Approximate values from a learned model for materials that may not exist (not calculations)

With ML-r²SCAN+rVV10, we obtain for Na2BaSiS4 (I-42m) a hole mass of 1.3 m_e.
Calculations on K$_2$Ni(CN)$_4$ (#14) with ML-r2SCAN yield a hole mass of 13 m_e.
With ML-r²SCAN+U, we obtain for TiV$_2$O$_7$ (#2) a hole mass of 5 m_e.
Calculations on BiCdO2I (P21/m) with ML-r2SCAN yield a hole mass of 1.3 m_e.
With ML-r²SCAN+rVV10, we obtain for Zn$_4$Te$_3$Se (#160) a hole mass of 0.5 m_e.
With ML-r²SCAN+rVV10, we obtain for AgCu$_3$Al$_4$Te$_8$ (#1) a hole mass of 0.6 m_e.
Calculations on PrGaO$_3$ (#221) with ML-r2SCAN yield a hole mass of 1.4 m_e.
With ML-HSE06 with spin-orbit coupling where it matters, averaged at 300 K, over all directions, we obtain for KRbSnO2 (P-3m1) a mean hole mass in HSE06 of 0.8 mₑ.
Calculations on CaSO$_4$ (#12) with ML-r²SCAN+U yield a hole mass of 5 m_e.
With ML-r²SCAN+U, we obtain for Gd2TiNb2IrO12 (Pna21) a hole mass of 10 m_e.
With ML-r²SCAN+rVV10, we obtain for C$_{21}$H$_{25}$SO$_6$ (#1) a hole mass of 14 m_e.
With ML-r²SCAN+rVV10, we obtain for Tl$_3$KNp$_2$S$_6$ (#11) a hole mass of 2.5 m_e.
Calculations on Nb$_3$Ge$_8$Ru$_4$Cl$_{12}$O$_3$ (#204) with ML-r²SCAN+rVV10 yield a hole mass of 5 m_e.
With ML-r2SCAN, we obtain for Mg$_2$HgZn$_2$S$_5$ (#119) a hole mass of 1.1 m_e.
Calculations on KMgLuO$_3$ (#63) with ML-r2SCAN yield a hole mass of 2.4 m_e.
Calculations on MgB$_2$NO$_3$F$_5$ (#107) with ML-r2SCAN yield a hole mass of 9 m_e.
Calculations on Ca$_5$In$_4$Se$_{10}$ (#42) with ML-r²SCAN+rVV10 yield a hole mass of 1.3 m_e.
Calculations on BaZn(CO$_3$)F$_2$ (#176) with ML-r2SCAN yield a hole mass of 8 m_e.
With ML-r²SCAN+rVV10, we obtain for Sr$_3$CaSb$_2$Se (#164) a hole mass of 0.5 m_e.
Calculations on BeTaNF$_4$ (#129) with ML-r2SCAN yield a hole mass of 0.9 m_e.
Calculations on SbSiSe$_3$ (#148) with ML-r²SCAN+rVV10 yield a hole mass of 0.5 m_e.
Calculations on Sc$_7$Cl$_{10}$ (#12) with ML-r²SCAN+rVV10 yield a hole mass of 6 m_e.
Calculations on Rb$_3$BrI$_2$ (#166) with ML-r²SCAN+rVV10 yield a hole mass of 4 m_e.
Calculations on tetragonal Cu2O8SmSr2Ta (P4/mmm, tetragonal) with ML-r2SCAN yield a hole mass of 0.6 m_e.